Estimates, from a fitted model

ML-estimated mean atomic volume [Å³]
Np₂Ag₃P₄: 19.17
ordered ThSb₀.₅P₀.₅: 28.3
K3LiTh2O6: 16.93
TiUTe: 23.5
Zr12U: 23.4
Mg₂Sn₂Th: 25.8